Estimated by a model fitted to DFT

| compound | symmetry | case | functional | remark | result |
|---|---|---|---|---|---|
| ferroelectric orthorhombic hafnium oxide | - | Ca_Hf-Si_O | ML-predicted HSE06 | - | pair binding energy (Fermi energy at mid-gap, positive if bound) 1.59 eV |
| HfZrO4 | Pc | Lu on Hf's site next to interstitial Na, an ordered alloy | ML-HSE06 | shallow levels aren't counted | charge-state transition level (0/+) referenced to the VBM 0.46 eV |
| GaAs (gallium arsenide) | - | Cl_As-Y_Ga | estimated HSE06 | - | pair binding energy ((Cl_As–Y_Ga)•• formed from Cl_As•• + Y_Ga×, positive if bound) 0.45 eV |
| rutile tin dioxide | - | Co hopping between interstitial positions, net charge 0 | surrogate HSE06 | - | migration barrier 0.23 eV |
| cubic scandium oxide | - | Ge_Sc-Sn_Sc | ML-HSE06 | shallow levels aren't counted | charge-state transition level (4-/2-) under the CBM 0.05 eV |
| BN | F-43m | Co migration by the interstitial mechanism, zinc-blende, charge +2 | surrogate HSE06 | - | migration barrier 1.19 eV |
| CdTe (cadmium telluride) | - | Mg_Cd-V_Cd | surrogate HSE06 | - | pair binding energy (Fermi energy at the valence band edge, positive if bound) 0.17 eV |
| AlN (aluminum nitride) | - | W_Al-Zr_Al | ML-predicted HSE06 | shallow levels aren't counted | charge-state transition level (0/+) referenced to the VBM 3.99 eV |
| Si | Fd-3m | Zr migration by the interstitial mechanism, diamond-cubic, charge +1 | ML-predicted r2SCAN | - | migration barrier 2.36 eV |
| hexagonal lanthanum oxide | P-3m1, #164 | Lu_La-Fe_i | ML-predicted HSE06 | shallow levels aren't counted | charge-state transition level (2-/-) referenced to the VBM 5.1 eV |
| 3C-silicon carbide | - | vanadium hopping between interstitial positions, net charge +4 | surrogate HSE06 | - | migration barrier 3.04 eV |
| β-Ga2O3 | C2/m | Mo on Ga's site next to a vacancy of O | ML-predicted HSE06 | - | pair binding energy (neutral pair from neutral constituents, positive if bound) 0.4 eV |
| rutile germanium dioxide | P42/mnm, #136 | Cu_Ge-W_Ge | estimated HSE06 | - | pair binding energy (Fermi energy at mid-gap, positive if bound) 2.53 eV |
| monoclinic ZrO2 | P21/c | W on Zr's site next to interstitial vanadium (V, which isn't a vacancy) | ML-predicted HSE06 | shallow levels aren't counted | charge-state transition level (3-/2-) referenced to the VBM 5.2 eV |
| rhombohedral yttrium oxyfluoride | - | Pt hopping between interstitial positions, net charge 0 | estimated HSE06 | - | migration barrier 1.36 eV |
| zinc-blende InP | F-43m | Ga on P's site next to N on P's site | surrogate HSE06 | shallow levels aren't counted | charge-state transition level (2-/-) referenced to the VBM 1.14 eV |
| sapphire (alumina) | - | Fe_Al-Mg_Al | surrogate HSE06 | - | pair binding energy ((Fe_Al–Mg_Al)× formed from Fe_Al• + Mg_Al′, positive if bound) 0.68 eV |
| β-silicon nitride | - | N_i-O_i | ML-predicted HSE06 | shallow levels aren't counted | charge-state transition level (0/+) referenced to the VBM 1.54 eV |
| GaP (gallium phosphide) | - | C_P-Li_i | ML-HSE06 | - | pair binding energy ((C_P–Li_i)× formed from C_P′ + Li_i•, positive if bound) 0.48 eV |
| C | Fd-3m | interstitial Be next to interstitial Fe | ML-predicted HSE06 | shallow levels aren't counted | charge-state transition level (0/+) referenced to the VBM 3.62 eV |
| fluorite-type calcium fluoride | - | vacancy-assisted diffusion of substitutional Mo on Ca sites, doubly negative | estimated r2SCAN | - | migration barrier 2.31 eV |
| ZnSe | F-43m | Fe migration by the interstitial mechanism, zinc-blende, charge +1 | ML-HSE06 | - | migration barrier 0.47 eV |
| low quartz (silica) | - | Ga_Si-C_i | estimated HSE06 | shallow levels aren't counted | charge-state transition level (0/+) referenced to the VBM 3.61 eV |
| wurtzite beryllium oxide | - | Se hopping between interstitial positions, singly positive | ML-estimated r2SCAN | - | migration barrier 1.74 eV |
| zinc-blende ZnS | - | Hf hopping between interstitial positions, net charge +4 | ML-r2SCAN | - | migration barrier 1.84 eV |
| bixbyite indium oxide | Ia-3, #206 | Ca_In-Cl_O | ML-HSE06 | - | pair binding energy ((Ca_In–Cl_O)× formed from Ca_In′ + Cl_O•, positive if bound) 0.6 eV |
| GaN (gallium nitride) | - | H_i-Li_i | ML-HSE06 | - | pair binding energy ((H_i–Li_i)× formed from H_i′ + Li_i•, positive if bound) 1.02 eV |
| antiferrodistortive strontium titanate | - | Cl_O-Lu_Ti | ML-HSE06 | - | pair binding energy (Fermi energy at mid-gap, positive if bound) -0.11 eV |
| HfSiO4 | I41/amd | P on O's site next to Y on Hf's site | ML-HSE06 | shallow levels aren't counted | charge-state transition level (4+/6+) referenced to the VBM 0.86 eV |
| ZnO (zinc oxide) | - | Li_Zn-Be_i | ML-predicted HSE06 | - | pair binding energy ((Li_Zn–Be_i)• formed from Li_Zn′ + Be_i••, positive if bound) 1.87 eV |
| rutile titanium dioxide | - | N_O-Si_O | estimated HSE06 | - | pair binding energy ((N_O–Si_O)••• formed from N_O′ + Si_O••••, positive if bound) 1.36 eV |
| orthorhombic Si2N2O (disilicon dinitride oxide) | Cmc21, #36 | S_O-Co_i | surrogate HSE06 | - | pair binding energy ((S_O–Co_i)•• formed from S_O× + Co_i••, positive if bound) 0.36 eV |